Surrogate-model predictions

{"compound": "BN", "space_group": "F-43m", "system": "La_B with a neighbouring V_B in the -3 charge state, zinc-blende", "method": "surrogate r2SCAN", "activation energy for migration [eV]": 3.98}
{"compound": "Ga2O3", "space_group": "C2/m", "system": "interstitial As carrying total charge -1, β-phase", "method": "ML-estimated r2SCAN", "migration barrier [eV]": 0.49}
{"compound": "3C-SiC", "system": "Cl on the C site paired with a C vacancy [+1]", "method": "ML-r2SCAN", "kinetic barrier to long-range diffusion [eV]": 4.43}
{"compound": "GeO2", "space_group": "P3121", "system": "Se(i) in the 0 charge state, α-quartz", "method": "estimated r2SCAN", "activation energy for migration [eV]": 0.98}
{"compound": "GaP", "space_group": "F-43m", "system": "Mo_int in charge state +4, zinc-blende", "method": "estimated r2SCAN", "migration barrier [eV]": 1.94}
{"compound": "rutile TiO2", "system": "Fe_int in the +3 charge state", "method": "ML-estimated r2SCAN", "migration barrier [eV]": 1.3}
{"compound": "Al2O3", "space_group": "C2/m", "system": "Ba migration by the vacancy mechanism, θ-phase, on Al's site, paired with a vacancy of Al, charge -4", "method": "ML-estimated r2SCAN", "hopping barrier for long-range diffusion [eV]": 2.98}
{"compound": "zinc-blende AlAs", "system": "Ga interstitial in charge state +3", "method": "surrogate r2SCAN", "rate-limiting migration barrier [eV]": 1.37}